Learned estimates of DFT results (not calculations).

amorphous Sb59Y33Al8 oxynitride with 26% N by ML-HSE06 (remark: a learned potential made the glass) → estimated gap with tail states 3.1 eV
As71S17Se12 glass by ML-r2SCAN+D3 (remark: a learned potential made the glass) → estimated bandgap without tail states 1.5 eV
Al0.71La0.29O1.11N0.26 glass by ML-r2SCAN (remark: a learned potential made the glass) → estimated gap with tail states 3.1 eV
Ge19Si13Te68 glass by ML-HSE06 (remark: a learned potential made the glass) → estimated bandgap without tail states 1.4 eV
Y0.46Si0.4Sc0.14O1.154N0.364 glass by ML-HSE06 (remark: a learned potential made the glass) → estimated gap with tail states 4.4 eV
Sb19Ge14Te56S11 glass by ML-r2SCAN+D3 (remark: a learned potential made the glass) → estimated bandgap without tail states 1.1 eV
Ge44Si5Se37Te14 glass by ML-r2SCAN+D3 (remark: a learned potential made the glass) → estimated bandgap without tail states 1.3 eV
As48S43Te9 glass by ML-r2SCAN+D3 (remark: a learned potential made the glass) → estimated bandgap without tail states 1.7 eV
Sb16Ge11Se73 glass by ML-r2SCAN+D3 (remark: a learned potential made the glass) → estimated bandgap without tail states 1.4 eV
40.8Al2O3–33.8MgO–18.3SiO2–7TiO2 glass (mol%) by ML-HSE06 (remark: a learned potential made the glass) → estimated gap with tail states 4.7 eV
Ge8Te11Se67Sb14 glass by ML-r2SCAN+D3 (remark: a learned potential made the glass) → estimated bandgap without tail states 1.3 eV
As29Ge8Ga16S47 glass by ML-r2SCAN+D3 (remark: a learned potential made the glass) → estimated bandgap without tail states 1.8 eV
Si0.61Ti0.39O1.687N0.209 glass by ML-r2SCAN (remark: a learned potential made the glass) → estimated gap with tail states 2.4 eV
Te10Si18Se72 glass by ML-r2SCAN+D3 (remark: a learned potential made the glass) → estimated bandgap without tail states 1.7 eV
amorphous Sb19Te81 by ML-r2SCAN+D3 (remark: a learned potential made the glass) → estimated bandgap without tail states 0.9 eV
51.5La2O3–43.9SiO2–4.5TiO2 glass (mol%) by ML-r2SCAN (remark: a learned potential made the glass) → estimated gap with tail states 4.1 eV